Estimated by a model fitted to DFT

| Compound | Symmetry | System | Theory | Migration barrier [eV] |
|---|---|---|---|---|
| titanium(III) nitride (TiN) | - | diffusion of titanium-site tellurium via titanium vacancies | ML-r²SCAN | 4.02 |
| hexagonal carborundum (SiC) | P6₃mc, hexagonal | Reᵢ diffusion, 4H, q = +1 | ML-predicted r²SCAN | 2.95 |